Estimates, from a fitted model

# ML-estimated highest zone-center phonon frequency [cm^-1]; ML-estimated atomic volume [Å³]; ML-estimated bulk modulus [GPa]
LiAgS: 310 17.51 54
PbICl: 190 31.2 24.9
I41/amd Hf0.71Zr0.29GeO4: 880 11.28 228
TePd0.258Pt0.602 (#194): 190 22.1 79
InAsO4: 960 12.81 88
F: 1100 15.15 4.01
InRbH8N4: 3300 11.20 24.7
Y11SiW3Br9O23: 890 15.87 90
NbPr3O7: 800 14.50 120
GeRhO4: 820 10.00 234
TaCs3S8: 500 30.1 17.6
Cs2CrTeI2O12: 950 17.48 29.3
K2CoMo2Se8: 360 26.8 19.5
Ba3Nb0.46Ta1.54ZnO9: 820 13.67 145
Ti0.97Hf0.03C0.95: 610 10.68 241
Ni9K6P8O32: 1100 12.51 66
Co0.11Ni0.89Si (#198): 420 11.71 173
B3N5SeTi2: 1400 12.12 81
Pb2MgO5: 660 13.28 130
GdLiSe2: 240 23.7 42.5
MgPtO2 (#166): 660 10.89 193
MgBa2TeS6: 410 25.9 40.0
Mn7O13: 740 9.67 199
Cd4Nb2O9 (#165): 750 12.74 141